Surrogate-model predictions

compound  method  remark  result
P6/mmm NbAu2(10-10) on I-42m Cu2CdGeTe4(110)  ML-r2SCAN+rVV10  this method failed a lab check: work of separation  ideal work of separation (W$_{sep}$) 2.62 J m-2
Pt(001) on a Co-terminated CoSi(111) (FeSi structure) substrate  ML-r2SCAN+rVV10  this method has passed no lab check, and failed one on pairs that react  separation work 4.26 J m-2
cubic GaP(100)/tetragonal Tb$_{2}$O$_{2}$Te(102) stack  ML-r2SCAN+rVV10  -  ideal work of separation (W$_{sep}$) 1.05 J m-2
orthorhombic Cu$_{2}$CdGeS$_{4}$(010)/hexagonal WS$_{2}$(0001) stack  ML-r2SCAN+rVV10  -  ideal work of separation (W$_{sep}$) 0.24 J m-2
Pm-3m ZrRu(110) on P-6m2 TaN(10-10)  ML-r2SCAN+rVV10  -  ideal work of separation (W$_{sep}$) 3.24 J m-2
orthorhombic Cu$_{2}$SnTe$_{3}$(010)/orthorhombic LaYO$_{3}$(100) stack  ML-r2SCAN+rVV10  this method failed a lab check: work of separation  ideal work of separation (W$_{sep}$) 0.94 J m-2
hexagonal Ru(10$\bar{1}$1)/rhombohedral PdCoO$_{2}$(01$\bar{1}$5) stack  ML-r2SCAN+rVV10  -  ideal work of separation (W$_{sep}$) 3.26 J m-2
cubic HoMg(100)/cubic Rb$_{2}$S(110) stack  ML-r2SCAN+rVV10  this method failed a lab check: work of separation  ideal work of separation (W$_{sep}$) 0.8 J m-2
Pm-3m AuZn(100) on Fm-3m NaCl(110)  ML-r2SCAN+rVV10  this method failed a lab check: work of separation  ideal work of separation (W$_{sep}$) 0.5 J m-2
Pbcn Rh2O3(001) on F-43m CdSe(110)  ML-r2SCAN+rVV10  -  ideal work of separation (W$_{sep}$) 1.07 J m-2
Fm-3m ZrB12(110) on Pm-3m TbMg(100)  ML-r2SCAN+rVV10  -  ideal work of separation (W$_{sep}$) 3.84 J m-2
hexagonal VP(10$\bar{1}$0)/tetragonal Cs$_{2}$HgO$_{2}$(001) stack  ML-r2SCAN+rVV10  this method failed a lab check: work of separation  ideal work of separation (W$_{sep}$) 0.36 J m-2
P-3m1 Ni2In3(0001) on Fddd TiGe2(010)  ML-r2SCAN+rVV10  -  ideal work of separation (W$_{sep}$) 1.94 J m-2
Pm-3m ZrRh3(100) on Pca21 PtGeSe(010)  ML-r2SCAN+rVV10  this method failed a lab check: work of separation  ideal work of separation (W$_{sep}$) 2.56 J m-2
hexagonal WC(10$\bar{1}$0)/tetragonal ZrO$_{2}$(100) stack  ML-r2SCAN+rVV10  this method failed a lab check: work of separation  ideal work of separation (W$_{sep}$) 1.35 J m-2
cubic Ag(111)/cubic BeTe(110) stack  ML-r2SCAN+rVV10  this method failed a lab check: work of separation  ideal work of separation (W$_{sep}$) 0.69 J m-2
P-6m2 NbN(10-10) on Pnma BaI2(101)  ML-r2SCAN+rVV10  this method failed a lab check: work of separation  ideal work of separation (W$_{sep}$) 0.34 J m-2
cubic NbC(100)/cubic Mo$_{3}$Si(100) stack  ML-r2SCAN+rVV10  -  ideal work of separation (W$_{sep}$) 2.69 J m-2
hexagonal Co(0001)/cubic TlCl(110) stack  ML-r2SCAN+rVV10  this method failed a lab check: work of separation  ideal work of separation (W$_{sep}$) 0.91 J m-2
monoclinic Ir$_{4}$Si$_{5}$(001)/tetragonal CdGeAs$_{2}$(100) stack  ML-r2SCAN+rVV10  this method failed a lab check: work of separation  ideal work of separation (W$_{sep}$) 2 J m-2
I4/mmm HfH2(101) on Pnma GeSe(100)  ML-r2SCAN+rVV10  this method failed a lab check: work of separation  ideal work of separation (W$_{sep}$) 1.22 J m-2
trigonal CaZn$_{2}$P$_{2}$(0001)/tetragonal PbClF(001) stack  ML-r2SCAN+rVV10  -  ideal work of separation (W$_{sep}$) 0.31 J m-2
Fm-3m ScS(100) on Pnma YCrO3(100)  ML-r2SCAN+rVV10  this method failed a lab check: work of separation  ideal work of separation (W$_{sep}$) 1.36 J m-2
tetragonal CuAl$_{2}$(101)/tetragonal Mo$_{5}$Ge$_{3}$(110) stack  ML-r2SCAN+rVV10  -  ideal work of separation (W$_{sep}$) 3.29 J m-2